| Formula | Space group | System | Theory | Remark | Result |
|---|---|---|---|---|---|
| Li3AmS3 | R-3 | - | ML-DFT-r2SCAN | - | formation enthalpy -1.67 eV/atom |
| rutile-type CoF₂ (100) grown on tetragonal Cu₂WS₄ (001) | - | - | ML-r²SCAN+rVV10 with HSE06 band edges | - | VBO (CoF₂ relative to Cu₂WS₄) -1.33 eV |
| hexagonal NaCuS | P6₃/mmc | - | ML-r²SCAN0 | - | static k value 9.3 |
| Cr (110)/SnSe₂ monolayer | - | - | ML-r²SCAN+rVV10 with HSE06 band edges | this method failed a lab check | n-SBH 0.53 eV |
| monoclinic Mg₂ScAl₅F₂₂ | C2/c | - | ML-DFT-r2SCAN | - | static k value 5.46 |
| orthorhombic MnFeNb₆ | Amm2 | (122) slab | ML-DFT-r2SCAN | - | COOH adsorption energy (r2SCAN) -2.58 eV |
| amorphous titanium niobium lutetium oxide (Ti₀.₆₄Nb₀.₃Lu₀.₀₆O₂.₁₂) | - | - | ML-DFT-r2SCAN | a learned potential made the glass | static dielectric constant ε0 28.0 |
| Ba₀.₅Sr₀.₅HfO₃/LaAl₀.₅Sc₀.₅O₃, coherently strained to (001)-oriented KNbO₃ | - | - | an ML model of a dielectric-dependent hybrid + SOC | this method failed a lab check | CBO (LaAl₀.₅Sc₀.₅O₃ relative to Ba₀.₅Sr₀.₅HfO₃) 0.80 eV |